Estimates from a network trained on simulations for materials that may not exist (not simulated directly).

## orthorhombic HfTeS3 in #62, tellurium-on-sulfur antisite defect
ML-DD-RSH-CAM results
remark: further charges may be stable
transition level ε(0/1-) measured from the VBM: 1.34 eV

## monoclinic GaAl35As18P18 in #6, phosphorus vacancy defect
ML-DD-RSH-CAM results
remark: further charges may be stable
transition level ε(0/1-) measured from the VBM: 1.58 eV

## rhombohedral Sc3GaO6 in #148, iron-on-gallium substitution
ML-HSE06 results
remark: further charges may be stable
transition level ε(0/1-) measured from the VBM: 3.83 eV

## Cu2ZnSnS4 in I-42m, Ni on Sn's site
ML-r2SCAN with HSE06 band edges results
remark: further charges may be stable
transition level ε(0/1-) measured from the VBM: 0.50 eV

## ZnAlAsS in R3m, Rb on Zn's site
ML-r2SCAN with HSE06 band edges results
remark: further charges may be stable
transition level ε(0/1-) measured from the VBM: 0.69 eV

## hexagonal SnSe2 in #186, indium-on-tin substitution
ML-DD-RSH-CAM results
remark: further charges may be stable
transition level ε(0/1-) measured from the VBM: 0.54 eV

## Y2WO6 in P212121, interstitial H
ML-r2SCAN with HSE06 band edges results
remark: further charges may be stable
transition level ε(0/1-) measured from the VBM: 4.51 eV

## BaMg5As4 in P-3m1, K on Ba's site
ML-r2SCAN with HSE06 band edges results
remark: further charges may be stable
transition level ε(0/1-) measured from the VBM: 0.00 eV

## orthorhombic Cs2Te3 in #36, nitrogen-on-tellurium substitution
ML-r2SCAN+rVV10 with HSE06 band edges results
remark: further charges may be stable
transition level ε(0/1-) measured from the VBM: 1.13 eV

## monoclinic ordered CdSiSb0.5As1.5 in #5, cadmium vacancy defect
ML-r2SCAN with HSE06 band edges results
remark: further charges may be stable
transition level ε(0/1-) measured from the VBM: 0.05 eV

## tetragonal Ta4Co5As5 in #82, carbon-on-arsenic substitution
ML-r2SCAN with HSE06 band edges results
remark: further charges may be stable
transition level ε(0/1-) measured from the VBM: 1.14 eV

## triclinic Nb2Se9 in #2, nitrogen-on-selenium substitution
ML-r2SCAN+rVV10 with HSE06 band edges results
remark: further charges may be stable
transition level ε(0/1-) measured from the VBM: 0.99 eV